ML estimates for materials that may not exist (not calculations)

| Crystal | Symmetry | Theory | Result |
|---|---|---|---|
| AgTa3O8 | P21/c | ML-r²SCAN | bulk modulus B0 145 GPa |
| Ge19B20Te | Cmc21 | ML-r2SCAN+rVV10 | estimated band gap 0.69 eV |